Co6MoV in P4/mmm, Va_Mo^0 center, molybdenum-rich environment
functional: ML-r2SCAN
defect formation energy: 2.18 eV

PtY2BaO5 in P2/c, Vac_Ba^0 center, barium-rich environment
functional: ML-r2SCAN
defect formation energy: 6.51 eV

BiAlAgY4Ca in Fmmm, Vac_Bi^0 center, bismuth-rich environment
functional: ML-PBEsol
defect formation energy: 3.74 eV

Al2Fe4GeSi2 in Amm2, Vac_Al^0 center, aluminum-rich environment
functional: ML-r2SCAN
defect formation energy: 1.67 eV

Cu2Ag4Mo3S12 in Pban, neutral Cu vacancy, Cu-rich
functional: ML-r2SCAN+rVV10
defect formation energy: 1.45 eV

Ca4Te3S in Pmm2, Vac_S^0 center, sulfur-rich environment
functional: ML-r2SCAN
defect formation energy: 5.17 eV

ZnCaNa4O4 in Ibam, Vac_Zn^0 center, zinc-rich environment
functional: ML-r2SCAN
defect formation energy: 4.94 eV

C5H8O5Zn in P2_1/c, Vac_O^0 center, oxygen-rich environment
functional: ML-HSE06
defect formation energy: 3.64 eV

K4GeSe4 in P-43n, neutral Se vacancy, Se-rich
functional: ML-r2SCAN+rVV10
defect formation energy: 2.32 eV

ZnBa3O4 in Cmc2_1, Vac_O^0 center, oxygen-rich environment
functional: ML-r2SCAN
defect formation energy: 4.56 eV

Ta3Sb2Mo5Rh5O35 in P2_12_12, Vac_Rh^0 center, rhodium-rich environment
functional: ML-r2SCAN
defect formation energy: 4.24 eV

GaRhSc in F-43m, Vac_Ga^0 center, gallium-rich environment
functional: ML-LDA
defect formation energy: 2.17 eV

SnScF7 in Imma, Vac_F^0 center, fluorine-rich environment
functional: ML-r2SCAN
defect formation energy: 4.66 eV

Mg7Sc8ThO24 in Pm, neutral O vacancy, O-rich
functional: ML-r2SCAN
defect formation energy: -0.17 eV

Cu3Sb in P6_3/mmc, Vac_Sb^0 center, antimony-rich environment
functional: ML-r2SCAN+rVV10
defect formation energy: 0.55 eV

Al2SiO5 in C2/c, Vac_O^0 center, oxygen-rich environment
functional: ML-r2SCAN
defect formation energy: 6.57 eV